The numbers that follow are not calculations or measurements: all are machine-learned estimates of what the specified method would give. Some random noise has been added.

Applied to the V_Zr defect directly beside the B-on-Zr substitution in zircon, ZrSiO4, ML-HSE06 gives the pair stabilization energy (energy saved by combining two neutral defects into a neutral complex) as 1.4 eV.
The ML-r2SCAN data give the dopant segregation energy (positive if the dopant prefers the semiconductor interior to every interface site) for the Zn_i defect at the Si(110) face beneath a layer of Lu (hcp) (remark: an idealized interface) as about -2.3 eV.
For the nearest-neighbour configuration of Se on the S sublattice and Si at a site normally held by S in monolayer MoS2, ML-HSE06 gives the neutral-pair binding energy (positive when the pair is more stable than its separate neutral parts) as 0.3 eV.
For a single Sb atom replacing Si sitting between the Bi film and the Si(111) surface (remark: an idealized interface), we find the ML-r2SCAN bulk-to-interface segregation energy to be about -1.1 eV.
Turning to the vanadium-on-Mo substitution and the Mo_i defect side by side in MoS2 (P63/mmc), the ML-HSE06 neutral binding energy (referenced to the two isolated neutral defects, positive if pairing is favoured) amounts to 1.3 eV.
